Estimates, from a fitted model

For each compound: ML-estimated E_g [electron volts]; ML-estimated total thermal conductivity [W/m·K]
Si0.97Ge0.03Te2 | 1.45 2.03
BiOCl$_{0.8}$Br$_{0.2}$ | 3.08 0.93
SrMn$_{0.8}$Zn$_{0.2}$IrO$_{6}$ | 0.53 3.25
K$_{3}$Ga$_{6}$PSe$_{6}$S$_{7}$ | 2.87 1.04
Rb$_{2}$MoSe$_{4}$ | 1.77 0.90
ZnCd$_{3}$(SeCl$_{2}$)$_{2}$ | 2.85 0.91
Na$_{3.88}$Li$_{0.12}$MgGe$_{2}$Se$_{6}$ | 2.52 0.71
NbS2F | 1.42 3.42